According to ML-DFT (r2SCAN), K2O [Fm-3m] has a phonon free energy F_ph(1000 K) of -398 meV per atom.

According to ML-r²SCAN+U, Ni4SrO8 [R-3m] has a phonon free energy F_ph(1000 K) of -165 meV per atom.